tetragonal InGa<sub>2</sub>BN<sub>4</sub> [I-42m] by ML-r²SCAN → conduction-band effective mass along c 0.24 m0